Surrogate-model predictions

Task: estimate the ML-predicted hybrid DFT (HSE06) result for potassium on the hafnium site paired with interstitial copper in m-HfO2 (remark: shallow levels aren't counted).
Answer: (−/2−) level relative to the valence band maximum 3.12 eV